Estimated by a model fitted to DFT

When a cubic gallium nitride (110)/trigonal germanium dioxide (10-10) stack is calculated with ML-predicted r²SCAN+rVV10, the separation work is 1.8 J/m2.
When a trititanium aluminide (0001)/LiZn(111) stack is calculated with ML-predicted r²SCAN+rVV10, the separation work is 2.1 J/m2.
We ran ML-predicted r²SCAN+rVV10 on a hafnium disilicide (010)/silver indium selenide (101) stack (remark: this method failed a lab check: work of separation) and found that its separation work is 1.8 J/m2.
When Fm-3m TiN(100) on C2/m HgCdO2(11-1) is calculated with ML-predicted r²SCAN+rVV10 (remark: this method failed a lab check: work of separation), the separation work is 1.9 J/m2.
When a ruthenium dioxide (100)/gadolinium oxide (110) stack is calculated with ML-predicted r²SCAN+rVV10 (remark: this method failed a lab check: work of separation), the separation work is 2.1 J/m2.
When I-43d Y2C3(100) on I41/a BaWO4(001) is calculated with ML-predicted r²SCAN+rVV10 (remark: this method failed a lab check: work of separation), the separation work is 1 J/m2.
We ran ML-predicted r²SCAN+rVV10 on a LiGa(111)/monoclinic molybdenum dioxide (10-1) stack and found that its separation work is 1.5 J/m2.
We ran ML-predicted r²SCAN+rVV10 on a dysprosium chloride (001)/cubic cadmium selenide (110) stack and found that its separation work is 0.2 J/m2.